ML estimates for real and hypothetical materials:

With ML-r²SCAN, we obtain for tungsten diboride on diamond(110) an interface energy E<sub>int</sub> of 4.39 J m⁻².

With ML-r²SCAN, we obtain for the (110) surface of orthorhombic LiInZrO<sub>4</sub> (Imma) an ionization potential of 6.12 eV.

With ML-r²SCAN, we obtain for the (0001) surface of CaLaAgF6 (P3) an ionization potential of 6.44 eV.

Calculations on the (001) surface of monoclinic Pt<sub>3</sub>Co<sub>2</sub>S<sub>10</sub> (C2/m) with ML-r²SCAN+rVV10 yield an E<sub>vac</sub> − E<sub>F</sub> of 5.98 eV.

With ML-r²SCAN, we obtain for monoclinic MgSnAs<sub>2</sub> (Cm) (remark: without LO-TO splitting) an ω<sub>max</sub>(Γ) of 299 1/cm.

Calculations on Al on Zr's site in ZrO2 (P21/c) with ML-DD-RSH-CAM (remark: further charges may be stable) yield a (0/−) defect level above the top of the valence band of 1.82 eV.

Calculations on monoclinic LiBiO<sub>2</sub> (P2<sub>1</sub>/c) with ML-r²SCAN yield a conduction-band effective mass of 0.70 m_e.

With an ML model of a dielectric-dependent hybrid+SOC, we obtain for a PbSn<sub>0.25</sub>Ti<sub>0.75</sub>O<sub>3</sub>/Ba<sub>0.5</sub>Ca<sub>0.5</sub>Sn<sub>0.75</sub>Ti<sub>0.25</sub>O<sub>3</sub> heterostructure on SrTiO<sub>3</sub>(001) (remark: this method failed a lab check) a conduction-band edge of Ba<sub>0.5</sub>Ca<sub>0.5</sub>Sn<sub>0.75</sub>Ti<sub>0.25</sub>O<sub>3</sub> above that of PbSn<sub>0.25</sub>Ti<sub>0.75</sub>O<sub>3</sub> of 1.20 eV.

With ML-r²SCAN+rVV10, we obtain for triclinic Ba<sub>3</sub>Sr<sub>3</sub>Ta<sub>2</sub>F<sub>22</sub> (P-1) a G of 27.8 GPa.

With ML-r²SCAN, we obtain for the (130) surface of tetragonal Cu<sub>3</sub>Ti<sub>2</sub> (P4/m) an E<sub>vac</sub> − E<sub>F</sub> of 4.05 eV.

Calculations on FeBC glass (atomic ratio Fe:B:C = 52:42:6) with ML-r²SCAN (remark: a learned potential made the glass) yield a density of 6.65 g cm⁻³.

With ML-r²SCAN+rVV10 with HSE06 band edges, we obtain for a native Ag interstitial (Ag<sub>i</sub>) in monoclinic NdAgTeS (P2) (remark: further charges may be stable; 4f levels left out) a (+/0) defect level above the top of the valence band of 1.33 eV.

Calculations on amorphous SiO2/HfO2 with an oxide layer of 50% La and 50% Ta with ML-r²SCAN (remark: a learned potential made the glass; this method failed a lab check; the HfO2 is largely crystalline) yield a V<sub>th</sub> shift of -0.363 V.

With ML-r²SCAN+rVV10, we obtain for monoclinic Ba<sub>6</sub>BiSb<sub>2</sub>As (P2<sub>1</sub>/c) a hole mass of 3.23 m_e.

With ML-r²SCAN, we obtain for Ga–Zr–Sn–O glass (25.6 at.% Ga, 6.8 at.% Zr, 5.3 at.% Sn and 62.4 at.% O) (remark: a learned potential made the glass) a total dielectric constant (electronic + ionic) of 13.7.

Calculations on amorphous Bi51Fe40Hf9 oxide with ML-r²SCAN+rVV10 (remark: a learned potential made the glass) yield a ΔE<sub>form</sub> of -1.82 eV per atom.